These calculated values have been blurred a little, so none is exact

β-Ga2O3 (C2/m), Ge on Ga's site next to a vacancy of O | approximate HSE06 | complex binding energy (neutral pair from neutral constituents, positive means attraction) 0.7 eV
ferroelectric orthorhombic hafnium(IV) oxide, Ti–Al defect pair (Ti_Hf–Al_Hf) | approximate HSE06 (remark: the host may rearrange around Al_Hf–Ti_Hf(+1)) | complex binding energy (Al_Hf^0 + Ti_Hf^+ -> (Al_Hf-Ti_Hf)^+, positive means attraction) 0.31 eV
wurtzite GaN (P63mc), C on Ga's site next to Fe on Ga's site | approximate HSE06 | complex binding energy (C_Ga^+ + Fe_Ga^- -> (C_Ga-Fe_Ga)^0, positive means attraction) 0.82 eV
HfZrO4 (Pc), vacancy of O next to interstitial H, an ordered alloy | approximate HSE06 | trap depth Ec − Et (2−/3−) 0.45 eV
4H-SiC (P63mc), B on C's site next to B on Si's site | approximate HSE06 | complex binding energy (neutral pair from neutral constituents, positive means attraction) 1.62 eV
alpha-quartz GeO2 (P3121), P on Ge's site next to a vacancy of Ge | approximate HSE06 (remark: the host may rearrange around P_Ge–v_Ge(+1); P_Ge–v_Ge can rearrange into a lower defect; v_Ge can rearrange into a lower defect) | complex binding energy (P_Ge^+ + V_Ge^0 -> (P_Ge-V_Ge)^+, positive means attraction) 1.08 eV